These calculated values have been blurred a little, so none is exact.

The entry for N in place of As at the interface of AlAs on GaAs(001) (1.56×10¹⁴ per cm²) records the approximate r2SCAN E(solute at interface) − E(solute in bulk GaAs) as -1.21 eV.
Property: interfacial segregation energy (Si bulk reference); system: Li as an interstitial at the interface of Si0.75Ge0.25 on Si(001) (1.69×10¹⁴ per cm²) (remark: the alloy is an ordered stand-in); approximate r2SCAN value: -0.03 eV.
Our approximate HSE06 estimate of the Eb (neutral pair from neutral constituents, energy cost of separating the pair) for a pair made of a substitutional gallium impurity and a substitutional carbon impurity in α-Ge is 0.40 eV.
When a pair made of a tantalum-on-hafnium substitution and an aluminum-on-zirconium substitution in ordered Hf₀.₅Zr₀.₅O₂ (Pc, long-range-ordered alloy) (remark: some electrons of Al_Zr–Ta_Hf(-5) may be the host's own; Al_Zr–Ta_Hf(-5) may not be converged; some electrons of Ta_Hf(-4) may be the host's own) is treated with approximate HSE06, the Eb (n-type limit, EF = Ec, energy cost of separating the pair) is about -0.38 eV.
The approximate r²SCAN+rVV10 value of the work of separation (WoS) for a BN (0001) [P6₃/mmc]/Te₄O₉ (0001) [R3̄] stack is about 0.1 J m⁻².
For a (213̄0) grain boundary in ruthenium doped substitutionally with carbon at the site of large local atomic volume, we find the approximate r2SCAN E_seg per defect to be 0.95 eV.
In this work, the barrier height for holes going from MgAl₂O₄ to SiGe for MgAl₂O₄ (110) [Fd3̄m] on a SiGe (110) [F4̄3m] substrate at the approximate r²SCAN+rVV10 with HSE06 band edges level is -4.74 eV.
If approximate PBE0 is used for a pair made of the hydrogen interstitial and a fluorine-on-oxygen substitution in polar orthorhombic HfO₂ (Pca2₁), the resulting (2+/0) thermodynamic transition level above the valence band edge is 3.90 eV.
Question: For Al on Y's site next to a vacancy of Y in cubic Y2O3 (Ia-3) (remark: the host may rearrange around Al_Y–v_Y(-1)), what is the Eb (Al_{Y}⁰ + V_{Y}¹⁻ -> (Al_{Y}-V_{Y})¹⁻, energy cost of separating the pair) in approximate r2SCAN? Answer: 1.21 eV.
According to approximate HSE06 + spin-orbit coupling, the barrier height for holes going from GaN to Al₀.₃₇₅Ga₀.₆₂₅N for the GaN–AlₓGa₁₋ₓN (x = 0.375) heterointerface, coherently strained to (0001)-oriented AlN (remark: this method failed a lab check: barrier for holes) equals about 0.34 eV.
The approximate r²SCAN+rVV10 with HSE06 band edges prediction for the barrier height for electrons going from MgBr₂ to WSe₂ of WSe₂ (0001) [P6₃/mmc] on a MgBr₂ (0001) [P3̄m1] substrate is about -1.04 eV.
